ML-r2SCAN+rVV10 predicts that amorphous Ge18Ga52Se30 (remark: a learned potential made the glass) has a formation energy of -0.22 eV/atom.

ML-r2SCAN+rVV10 gives amorphous Sn66W29In5 oxide (remark: a learned potential made the glass) a formation energy of -1.88 eV/atom.

ML-r2SCAN meta-GGA gives amorphous Fe20Co42P30Si8 (remark: a learned potential made the glass) a formation energy of -0.24 eV/atom.

ML-r2SCAN+rVV10 predicts that amorphous Bi37Ag25Te30Se8 (remark: a learned potential made the glass) has a formation energy of -0.03 eV/atom.

ML-r2SCAN+rVV10 predicts that amorphous Y82Si18 oxide (remark: a learned potential made the glass) has a formation energy of -3.70 eV/atom.

ML-r2SCAN+rVV10 predicts that Ge0.43S0.33As0.16Sb0.08 glass (remark: a learned potential made the glass) has a formation energy of -0.05 eV/atom.

ML-r2SCAN+rVV10 predicts that amorphous Hf91Sc6Ta3 oxide (remark: a learned potential made the glass) has a formation energy of -3.72 eV/atom.

ML-r2SCAN+rVV10 gives Hf0.94B0.06O1.97 glass (remark: a learned potential made the glass) a formation energy of -3.67 eV/atom.

ML-r2SCAN+rVV10 gives amorphous P68Fe17Zr15 oxide (remark: a learned potential made the glass) a formation energy of -2.55 eV/atom.

ML-r2SCAN+rVV10 predicts that glassy Ag0.59P0.23In0.18 (remark: a learned potential made the glass) has a formation energy of 0.13 eV/atom.

ML-r2SCAN+rVV10 predicts that amorphous In75Sr25 oxide (remark: a learned potential made the glass) has a formation energy of -2.04 eV/atom.

ML-r2SCAN+rVV10 gives amorphous Hf50Al50 oxynitride with 44% N (remark: a learned potential made the glass) a formation energy of -2.57 eV/atom.

ML-r2SCAN meta-GGA gives glassy Co0.69B0.25Ta0.06 (remark: a learned potential made the glass) a formation energy of -0.02 eV/atom.

ML-r2SCAN+rVV10 gives Se0.76Te0.24 glass (remark: a learned potential made the glass) a formation energy of 0.10 eV/atom.

ML-r2SCAN+rVV10 predicts that Zn0.71Y0.29O1.15 glass (remark: a learned potential made the glass) has a formation energy of -2.28 eV/atom.

ML-r2SCAN+rVV10 predicts that Si0.53La0.38B0.09O1.77 glass (remark: a learned potential made the glass) has a formation energy of -3.28 eV/atom.

ML-r2SCAN+rVV10 predicts that Ba0.48H0.29N0.23 glass (2.139 g/cm3) (remark: a learned potential made the glass) has a formation energy of -0.82 eV/atom.

ML-r2SCAN+rVV10 predicts that In0.61Zn0.16Ga0.13Si0.1O1.47 glass (remark: a learned potential made the glass) has a formation energy of -1.92 eV/atom.

ML-r2SCAN+rVV10 gives Si0.66Ti0.34Ox glass (remark: a learned potential made the glass) a formation energy of -3.05 eV/atom.

ML-r2SCAN+rVV10 predicts that Ge0.49Zr0.27Al0.12In0.12O1.88 glass (remark: a learned potential made the glass) has a formation energy of -2.41 eV/atom.

ML-r2SCAN meta-GGA gives glassy Co0.45Fe0.35Nb0.2 (remark: a learned potential made the glass) a formation energy of 0.08 eV/atom.

ML-r2SCAN+rVV10 predicts that Te0.84Sb0.1Se0.06 glass (remark: a learned potential made the glass) has a formation energy of 0.09 eV/atom.

ML-r2SCAN+rVV10 gives Te0.85Ag0.08Nb0.07 glass (remark: a learned potential made the glass) a formation energy of 0.05 eV/atom.

ML-r2SCAN+rVV10 predicts that amorphous H48Ge26N17O9 at 1.978 g/cm³ (remark: a learned potential made the glass) has a formation energy of -0.41 eV/atom.